Properties predicted by machine learning (not simulated directly):

When a Pm-3m NiAl (110)/Pn-3m Cu2O (111) stack is calculated with ML-r2SCAN+rVV10, the interface dipole Δ is 0.3 eV. When a P-6m2 WN (0001)/I-42d AgAlS2 (103) stack is calculated with ML-r2SCAN+rVV10, the interface dipole Δ is 0.1 eV. When a C2/m CuAl (001)/I-42m Zr3GeO8 (001) stack is calculated with ML-r2SCAN+rVV10, the interface dipole Δ is 0.1 eV. We ran ML-r2SCAN+rVV10 on an I-42d SiO2 (101)/Pbcn CaNb2O6 (100) stack and found that its interface dipole Δ is 4.4 eV. When a P6_3/mmc Cr2AlC (0001)/R-3c CaCO3 (10-11) stack is calculated with ML-r2SCAN+rVV10, the interface dipole Δ is 2.0 eV. We ran ML-r2SCAN+rVV10 on a Pm-3m TiRe (100)/Fd-3m ZnCr2O4 (100) stack and found that its interface dipole Δ is -1.4 eV. We ran ML-r2SCAN+rVV10 on an I4/mmm TiAl3 (112)/F-43m TaRuSb (110) stack and found that its interface dipole Δ is 0.1 eV. We ran ML-r2SCAN+rVV10 on Cmcm CaPtO3(010) on Fm-3m PbS(110) and found that its interface dipole Δ is -0.9 eV. When a Pn-3m Cu2O (110)/Pm-3m SrTiO3 (110) stack is calculated with ML-r2SCAN+rVV10, the interface dipole Δ is 0.2 eV. When a Cmcm ZrSi2 (010)/I4/m CsAgO (110) stack is calculated with ML-r2SCAN+rVV10, the interface dipole Δ is 2.5 eV. We ran ML-r2SCAN+rVV10 on a Fm-3m GeTe (110)/Pmc2_1 AlGaN2 (010) [wurtzite (10-10)] stack and found that its interface dipole Δ is 0.3 eV. When a P-6m2 GaSe (0001)/P4_12_12 TeO2 (110) stack is calculated with ML-r2SCAN+rVV10, the interface dipole Δ is -0.1 eV. When a R-3m PdCoO2 (01-12)/I-42d CuGaTe2 (110) stack is calculated with ML-r2SCAN+rVV10, the interface dipole Δ is 0.4 eV. We ran ML-r2SCAN+rVV10 on a Pm-3m KMgF3 (100)/P4/nmm TmOI (001) stack and found that its interface dipole Δ is 0.5 eV. We ran ML-r2SCAN+rVV10 on a Pbcn W2C (111)/Fm-3m K2Te (111) stack and found that its interface dipole Δ is 3.2 eV. When P2/c ZnWO4(110) on F-43m LiAlGe(110) is calculated with ML-r2SCAN+rVV10, the interface dipole Δ is 1.2 eV. When Pnnm CaBr2(100) on Pm-3m SrTiO3(100) is calculated with ML-r2SCAN+rVV10, the interface dipole Δ is 1.9 eV. When a Pnma GdGaO3 (110)/Pnma GeSe (001) stack is calculated with ML-r2SCAN+rVV10, the interface dipole Δ is -0.6 eV. When an Im-3m Fe (110)/Pnma SrGd2O4 (001) stack is calculated with ML-r2SCAN+rVV10, the interface dipole Δ is 2.1 eV. When a Fd-3m Mg2GeO4 (111)/I-42m Cu2CdGeSe4 (001) stack is calculated with ML-r2SCAN+rVV10, the interface dipole Δ is -0.1 eV. We ran ML-r2SCAN+rVV10 on P4/nmm LaCuOSe(102) on Fdd2 Ag2O3(010) and found that its interface dipole Δ is -2.2 eV. When P6/mmm ThNi2(10-11) on Immm CsS(101) is calculated with ML-r2SCAN+rVV10, the interface dipole Δ is 1.8 eV. We ran ML-r2SCAN+rVV10 on Pm-3m SrHg(100) on I-42m Cu2HgSiTe4(001) and found that its interface dipole Δ is -1.4 eV. We ran ML-r2SCAN+rVV10 on a P-3m1 Co2AlSi2 (11-20)/I-42d CuAlSe2 (103) stack and found that its interface dipole Δ is 0.0 eV. When a P4_12_12 TeO2 (110)/P6_3/mmc Li3As (10-10) stack is calculated with ML-r2SCAN+rVV10, the interface dipole Δ is 0.5 eV. We ran ML-r2SCAN+rVV10 on a P-4m2 CdZnTe2 (001) [zincblende (100)]/P4_2/nmc HfO2 (101) stack and found that its interface dipole Δ is 0.5 eV. We ran ML-r2SCAN+rVV10 on I-42d CdGeAs2(100) on Fm-3m CaF2(110) and found that its interface dipole Δ is 1.5 eV. We ran ML-r2SCAN+rVV10 on an I4/mmm Sr3Ti2O7 (001)/P6_3mc AlN (10-10) stack and found that its interface dipole Δ is -3.1 eV. We ran ML-r2SCAN+rVV10 on an Im-3m Na (111)/Fm-3m PbF2 (111) stack and found that its interface dipole Δ is -0.2 eV. When an I4_1md TaAs (001)/Cmcm Ta3N5 (110) stack is calculated with ML-r2SCAN+rVV10, the interface dipole Δ is 0.2 eV. We ran ML-r2SCAN+rVV10 on a Cmcm Sr2Ta2O7 (010)/F-43m AlSb (110) stack and found that its interface dipole Δ is -1.5 eV. We ran ML-r2SCAN+rVV10 on a Pnna BiTaO4 (110)/Fd-3m C (111) stack and found that its interface dipole Δ is -0.8 eV.